Estimates, from a fitted model

Columns: ML-estimated lattice constant [ångströms]; ML-estimated Debye temperature Θ_D [K]; ML-estimated bulk modulus K [gigapascals]; ML-estimated mean atomic volume [Å³]
F$\bar{4}$3m BrNNd$_{4}$: 7.82, 213, 60, 26.3
Fd$\bar{3}$m Mo$_{17}$Na$_{2}$Rb: 9.74, 347, 182, 16.96
P-3m1 Sn0.98Ge0.02S2: 3.643, 227, 29.5, 22.8
P4$_{2}$/mnm AlCuLiF$_{6}$: 5.159, 501, 71, 10.38
I4/mmm Pd$_{2}$EuC$_{2}$: 3.918, 240, 103, 15.20